formula & space group & case & theory & energy of formation [eV] \\
\hline
cubic ZnTa & Fd$\bar{3}$m, No. 227 & neutral Ta vacancy, tantalum chemical potential at its upper limit & ML-DFT (r2SCAN) & 2.15 \\
orthorhombic Pt$_3$Ca$_2$S$_8$ & Pbam, No. 55 & neutral S vacancy, sulfur chemical potential at its upper limit & ML-DFT (r2SCAN) & 1.70 \\
hexagonal Sn$_3$Zr$_5$ & P6$_3$/mcm, No. 193 & neutral Zr vacancy, zirconium chemical potential at its upper limit & ML-DFT (r2SCAN) & 2.11 \\
TbIrAu & P-62m & neutral Au vacancy, Au-rich & ML-DFT (r2SCAN) & 1.40 \\
monoclinic Si$_3$Ge$_2$As$_2$S$_4$O$_{21}$ & P2$_1$/c, No. 14 & neutral S vacancy, sulfur chemical potential at its upper limit & ML-DFT (r2SCAN) & 6.62 \\
orthorhombic Cd$_3$BeSe$_4$ & Pmn2$_1$, No. 31 & neutral Se vacancy, selenium chemical potential at its upper limit & ML-r2SCAN+rVV10 & 2.79 \\
monoclinic Sn$_2$Au$_6$Ge & C2/m, No. 12 & neutral Au vacancy, gold chemical potential at its upper limit & ML-DFT (r2SCAN) & 0.27 \\
monoclinic Ti$_6$Sr$_2$O$_{13}$ & C2/m, No. 12 & neutral O vacancy, oxygen chemical potential at its upper limit & ML-r2SCAN+U & 5.82 \\
monoclinic CoMn$_4$Ba$_2$Sb$_6$O$_{22}$ & Cc, No. 9 & neutral Sb vacancy, antimony chemical potential at its upper limit & ML-r2SCAN+U & 5.12 \\
tetragonal CaCd$_4$Te$_5$ & I$\bar{4}$, No. 82 & neutral Te vacancy, tellurium chemical potential at its upper limit & ML-r2SCAN+rVV10 & 2.77 \\
Hf2MnB2 & P4/mnc & neutral Hf vacancy, Hf-rich & ML-DFT (r2SCAN) & 4.88 \\
tetragonal Au$_4$TiY & P4/mmm, No. 123 & neutral Au vacancy, gold chemical potential at its upper limit & ML-DFT (r2SCAN) & 1.35 \\
triclinic Ni$_2$Be$_5$Mg$_3$F$_{20}$ & P$\bar{1}$, No. 2 & neutral Be vacancy, beryllium chemical potential at its upper limit & ML-DFT (r2SCAN) & 10.67 \\
CuIn2S4 & I-4 & neutral In vacancy, In-rich & ML-DFT (r2SCAN) & 3.69 \\
tetragonal CoFe$_3$Y$_2$Si$_4$ & P4/nmm, No. 129 & neutral Y vacancy, yttrium chemical potential at its upper limit & ML-DFT (r2SCAN) & 4.66 \\
orthorhombic ordered Mg$_{0.25}$Zn$_{0.75}$O & Cmcm, No. 63 & neutral O vacancy, oxygen chemical potential at its upper limit & ML-DFT (r2SCAN) & 4.41 \\
orthorhombic Sn$_2$Sc$_5$Ge & Pbam, No. 55 & neutral Sn vacancy, tin chemical potential at its upper limit & ML-DFT (r2SCAN) & 3.34 \\
orthorhombic Ag$_3$Pt$_5$ & Amm2, No. 38 & neutral Pt vacancy, platinum chemical potential at its upper limit & ML-DFT (r2SCAN) & 0.51 \\
tetragonal ordered Bi$_2$Te$_{2.25}$S$_{0.75}$ & P4$_2$/mnm, No. 136 & neutral Bi vacancy, bismuth chemical potential at its upper limit & ML-DFT (r2SCAN) & 1.38 \\
HfNi9Al2 & P4/mmm & neutral Al vacancy, Al-rich & ML-DFT (r2SCAN) & 3.59 \\
orthorhombic Sn$_5$Ru$_8$Cr$_3$ & Cmmm, No. 65 & neutral Ru vacancy, ruthenium chemical potential at its upper limit & ML-DFT (r2SCAN) & 0.46 \\
Ca2TiO4 & I4/mmm & neutral O vacancy, O-rich & ML-DFT (r2SCAN) & 5.18 \\
Cs2HgSnSe4 & I-42m & neutral Se vacancy, Se-rich & ML-r2SCAN+rVV10 & 1.63 \\
rhombohedral PtScSe$_2$ & R$\bar{3}$m, No. 166 & neutral Se vacancy, selenium chemical potential at its upper limit & ML-DFT (r2SCAN) & 1.91 \\
Ti3GeC2 & P63/mmc & neutral C vacancy, C-rich & ML-DFT (r2SCAN) & 2.72 \\
Ga2SnTe & R3m & neutral Ga vacancy, Ga-rich & ML-r2SCAN+rVV10 & 1.22 \\
tetragonal AlInCdS$_4$ & I$\bar{4}$, No. 82 & neutral S vacancy, sulfur chemical potential at its upper limit & ML-r2SCAN+rVV10 & 2.71 \\
orthorhombic Bi$_2$Sc$_3$Ca$_2$SbO$_{14}$ & Imma, No. 74 & neutral O vacancy, oxygen chemical potential at its upper limit & ML-DFT (r2SCAN) & 1.45 \\
Li5Ti8Be2B20 & P21/m & neutral B vacancy, B-rich & ML-DFT (r2SCAN) & 2.20 \\
InNb3O9 & Pmc21 & neutral O vacancy, O-rich & ML-DFT (r2SCAN) & 3.98 \\
orthorhombic ZnCo$_2$Ge$_2$ & Pmmn, No. 59 & neutral Ge vacancy, germanium chemical potential at its upper limit & ML-DFT (r2SCAN) & 1.56 \\
orthorhombic Sr$_3$As$_4$ & Fdd2, No. 43 & neutral Sr vacancy, strontium chemical potential at its upper limit & ML-r2SCAN+rVV10 & 4.68 \\